Estimates for ideal, clean interfaces

Q: What does ML-predicted r²SCAN+rVV10 give for 4H SiC(10-10) on Imma BaPbO3(110)?
A: The ideal work of separation (W_sep) is 2.8 J/m^2.

Task: estimate the ML-predicted r²SCAN+rVV10 result for Fm-3m VN(100) on P-6m2 MoP(0001).
Answer: ideal work of separation (W_sep) 3.7 J/m^2

Task: estimate the ML-predicted r²SCAN+rVV10 result for the palladium(100)/Ti2Se(100) interface.
Answer: ideal work of separation (W_sep) 4.2 J/m^2

Q: What does ML-predicted r²SCAN+rVV10 give for the hafnium ditelluride (0001)/PaIr3(110) interface?
A: The ideal work of separation (W_sep) is 1.7 J/m^2.

Q: What does ML-predicted r²SCAN+rVV10 give for the bismuth(01-12)/Zr2InN(0001) interface?
A: The ideal work of separation (W_sep) is 2.9 J/m^2.

Q: What does ML-predicted r²SCAN+rVV10 give for CuAu(101) on NaTaO3(120) (orthorhombic perovskite structure) (remark: this method failed a lab check: a work of adhesion's change between two substrates)?
A: The separation work is 0.5 J/m^2.

Task: estimate the ML-predicted r²SCAN+rVV10 result for the ruthenium(0001)/Sr3Ti2O7(001) interface (remark: this method failed a lab check: work of separation).
Answer: ideal work of separation (W_sep) 1 J/m^2

Q: What does ML-predicted r²SCAN+rVV10 give for the bismuth scandate (010)/InGaP2(112) [zincblende (110)] interface?
A: The ideal work of separation (W_sep) is 1.1 J/m^2.

Task: estimate the ML-predicted r²SCAN+rVV10 result for the Pd4Se(001)/AlGaN2(100) [wurtzite (11-20)] interface (remark: this method failed a lab check: work of separation).
Answer: ideal work of separation (W_sep) 2.6 J/m^2

Q: What does ML-predicted r²SCAN+rVV10 give for Cmcm ZrSi2(010) on Pm-3m NdCd(100)?
A: The ideal work of separation (W_sep) is 3.8 J/m^2.

Q: What does ML-predicted r²SCAN+rVV10 give for the zirconium(10-11)/magnesium(0001) interface?
A: The ideal work of separation (W_sep) is 2.1 J/m^2.

Q: What does ML-predicted r²SCAN+rVV10 give for the MgMoN2(10-12)/sodium chloride (100) interface?
A: The ideal work of separation (W_sep) is 0.4 J/m^2.